ML-r2SCAN meta-GGA gives NiGaSb (nickel gallium antimonide) (space group F-43m, No. 216) a plasma frequency of 5.99 eV.
ML-r2SCAN meta-GGA gives Au3Ti on amorphous Al2O3 (remark: a learned potential made the glass) an unrelaxed W_sep of 1.43 J m-2.